Estimates, from a fitted model

Columns: ML-estimated band gap [electronvolts]; ML-estimated formation enthalpy [eV/atom]; ML-estimated thermal conductivity [W/mK]; ML-estimated modulus of rigidity [GPa]
BiPbCl$_{0.94}$O$_2$F$_{0.06}$ [Cmcm], 2.56, -1.3, 0.8, 23.0
CaMg1.21Zn0.79N2, 2.59, -0.8, 5.7, 75
Na3Mg2B5O11, 5.41, -2.7, 2.8, 39.1
Mg2Ge0.5Si0.5Se4 [Pnma], 2.24, -1.1, 1.2, 24.2
SnCdSrSe$_4$ [Ama2], 2.13, -1.0, 0.70, 16.4
AgCdRb$_3$K$_6$O$_6$, 2.45, -1.2, 0.9, 14.0
F$_{10}$KSb$_3$, 5.15, -2.5, 0.9, 11.7
AgCuPS$_4$, 2.06, -0.31, 0.75, 15.5